Estimates, from a fitted model

Columns: ML-estimated formation enthalpy [eV per atom]; ML-estimated shear modulus G [gigapascals]; ML-estimated thermal conductivity [W/m·K]
Li₃Dy | 0.03 6.8 25.6
AlN3 | -0.18 71 19.8
NiGaCl₅ | -1.21 10.1 1.56
SmClSe | -2.36 25.9 1.34
ZnSc₂ | -0.35 39.7 15.2
MgTeO₄ | -1.88 89 18.1
ZrCsO₃ | -2.97 54 3.69